Surrogate-model predictions

ML-estimated r2SCAN+rVV10 run on tetragonal CrO2(101) grown on cubic ScB12(111) finished: separation work = 3.32 J m-2
ML-estimated r2SCAN+rVV10 run on body-centered tetragonal In(101) grown on cubic LaZn(111) finished: separation work = 2.08 J m-2
ML-estimated r2SCAN+rVV10 run on P63/mmc V2GaC(0001) on Cmcm NiB(110) finished: separation work = 4.69 J m-2
ML-estimated r2SCAN+rVV10 run on hexagonal NbAu2(10-10) grown on L12 NbIr3(100) finished: separation work = 6.12 J m-2